Within ML-r²SCAN, V₇Mo₂ (space group C2/m, #12) is found to have a plasma energy ħω_p of 5.1 eV.

CaTi₄Sn₃O₁₂ (space group P1̄, #2) was studied in ML-r²SCAN, where its estimated band-gap energy equals 1.6 eV.

Th3Tl4Co5Cl26 (space group P-1) was studied in ML-HSE06, where its estimated band-gap energy equals 3.0 eV.

K₃CeU₂Te₆ (space group C2/m, #12) was studied in ML-r²SCAN, where its clamped-ion permittivity ε∞ computed with the r2SCAN functional equals 6.8.

La₃CrS₆ (space group Pnnm, #58) was studied in ML-r²SCAN and r²SCAN+rVV10, where its static dielectric constant κ equals 19.

Rb₄Ce₃AsS₈ (space group Cm, #8) was studied in ML-r²SCAN+rVV10, where its formation enthalpy equals -1.7 eV atom⁻¹.

Sc₃Mo₃Co₁₀Sn₄ (space group Amm2, #38) was studied in ML-r²SCAN, where its estimated band-gap energy equals 0.0 eV.

Within ML-r²SCAN+rVV10, Cm AlGa3N4(010) [wurtzite (11-20)] on Fm-3m NaF(100) (remark: this method failed a lab check) is found to have an ideal work of separation (W_sep) of 0.9 J/m2.